# Machine-learning estimates for known or invented materials (not calculations)

[ML-DFT-r2SCAN] potassium tellurite (P-3), temperature: 300: isotopically pure average lattice thermal conductivity at room temperature (r2SCAN, BTE) = 0.9 W/mK
[ML-DFT-r2SCAN] PmIrMg (11-22) surface (P-62m): O adsorption energy (r2SCAN) = -2.2 eV
[ML-RPBE] Ni26Mg8N9 (010) surface (Amm2): adsorption energy of atomic nitrogen at the GGA-RPBE level = 0.1 eV
[an ML model of a learned potential] amorphous Ti0.4La0.27Si0.21Ta0.12Ox: mass density ρm = 5.0 g/cc
[ML-DFT-r2SCAN] Ni2ZnMoO6 (R3): effective mass of electrons = 3 m_0
[ML-r2SCAN+U] RaPdF4 (Cmc21): effective mass of electrons = 6 m_0
[ML-DFT-HSE06] Cs2NaNpS4 (P2/m): estimated band gap = 1.6 eV
[ML-r2SCAN+D3] amorphous Ge–Sb–Te (31 at.% Ge, 20 at.% Sb and 49 at.% Te) (remark: a learned potential made the glass): estimated band gap excluding tail states = 0.9 eV
[an ML model of a dielectric-dependent hybrid+SOC] β-Al0.25In0.5Ga1.25O3/β-Al1.25In0.25Ga0.5O3 on β-In0.25Ga1.75O3(−201) (remark: this method failed a lab check): valence band step from β-Al1.25In0.25Ga0.5O3 to β-Al0.25In0.5Ga1.25O3 = 0.5 eV
[ML-r2SCAN+rVV10 with HSE06 band edges] ML Sb2Te3 on a HfN(100) electrode (remark: this method failed a lab check): n-type barrier height = -0.4 eV
[ML-r2SCAN with HSE06 band edges] BaAl2(P2O7)2 (P-1), substitutional manganese impurity at the aluminum site (Mn_Al) (remark: further charges may be stable): ε(+1/0) − Ev = 2.0 eV
[ML-DFT-r2SCAN] Hf6O (10-11) surface (P-31m): surface formation energy = 2.2 J/m²
[ML-DFT-r2SCAN] Ba3Sr3Zr2Se10 (010) surface (Pmmm): surface formation energy = 0.4 J/m²
[ML-r2SCAN+rVV10] Ba2CeThPd4S10 (C2/m), interchange of one Pd atom and one Ba atom, charge: 0: formation energy of a close antisite pair = 2.8 eV
[ML-r2SCAN with HSE06 band edges] Pt2Te3 on O-terminated diamond(111) (remark: this method failed a lab check): n-type barrier height = 3.7 eV
[ML-DFT-r2SCAN] Sc3Zr2Si3 (Cmcm): G = 68 GPa